orthorhombic tricalcium disilicate in #36 was studied in ML-r²SCAN, where its total integrated IR intensity equals 10602 km/mol.
Within ML-r²SCAN, monoclinic cesium aluminate in #15 is found to have a total integrated IR intensity of 2040 km/mol.
Within ML-r²SCAN, orthorhombic RaNb₂Se₆ in #20 is found to have a total integrated IR intensity of 2305 km/mol.
hexagonal Pu₃CuSiTe₇ in #173 was studied in ML-r²SCAN+rVV10 and r²SCAN, where its total integrated IR intensity equals 2038 km/mol.